Cu5Y6 (space group R-3m), (10-11) surface by ML-BEEF-vdW, on RPBE's structures → adsorption energy ΔE_H calculated with the BEEF-vdW functional -0.8 eV
Ti-Ir-Zn compound Ti$_4$IrZn$_3$ (space group P4/mmm, #123), (103) face by an ML model of the study of adsorption in HSE06 (starting from r²SCAN's structures) → hybrid-DFT (HSE06) adsorption energy for *N -2.7 eV
calcium silicide (CaSi$_2$) (space group P$\bar{3}$m1, #164), (01$\bar{1}$1) face by ML-RPBE → DFT (RPBE) adsorption energy for H* -0.3 eV
BaSc$_9$Al$_3$Ni$_6$Pt (space group I4mm, #107), (110) face by ML-RPBE → DFT (RPBE) adsorption energy for H* -0.8 eV
potassium vanadium telluride (KV$_4$Te$_8$) (space group R3m, #160), (0001) face by ML-RPBE → DFT (RPBE) adsorption energy for C* 4.2 eV
Ta-Mn-Pt compound TaMnPt$_6$ (space group P4/mmm, #123), (110) face by ML-RPBE → DFT (RPBE) adsorption energy for O* -0.2 eV
copper tantalum oxide (Cu$_3$Ta$_5$O$_{15}$) (space group P4/mbm, #127), (100) face by ML-RPBE → DFT (RPBE) adsorption energy for C* 3.7 eV
Cu-Pd compound Cu$_3$Pd$_2$ (space group I4/mmm, #139), (105) face by an ML model of the study of adsorption in HSE06 (starting from r²SCAN's structures) → hybrid-DFT (HSE06) adsorption energy for *N 1.3 eV
cobalt zinc phosphide (Co$_7$ZnP$_2$) (space group I4/mmm, #139), (116) face by ML-DFT-r2SCAN → r2SCAN-calculated oxygen adsorption energy ΔE_O -0.5 eV
uranium aluminum carbide (U$_2$AlC$_2$) (space group Pmmn, #59), (001) face by ML-DFT-r2SCAN → DFT-r2SCAN NH$_3$ adsorption energy -0.9 eV
Hf3ZnB4 (space group Pmmm), (001) surface by ML-RPBE → DFT (RPBE) adsorption energy for Cl* -2.4 eV
Sc10Ta3Cu4Au6 (space group Pnma), (013) surface by ML-RPBE → DFT (RPBE) adsorption energy for H* -1.0 eV
gold aluminum oxide (AuAlO$_2$) (space group P6$_3$/mmc, #194), (10$\bar{1}$0) face by ML-RPBE → DFT (RPBE) adsorption energy for O* 3.4 eV
yttrium erbium oxide (YErO$_3$) (space group Pnma, #62), (100) face by an ML model of the study of adsorption in HSE06 (starting from r²SCAN's structures) → ΔE$_{ads}$(OH) at the HSE06 level 0.6 eV
LiTl2USe4 (space group P2/m), (100) surface by an ML model of the study of adsorption in HSE06+D4 (starting from r²SCAN+rVV10's structures) → ΔE_S* (HSE06+D4) 0.5 eV
lithium indium selenide (LiInSe$_2$) (space group I$\bar{4}$2d, #122), (116) face by ML-RPBE → DFT (RPBE) adsorption energy for H* 0.6 eV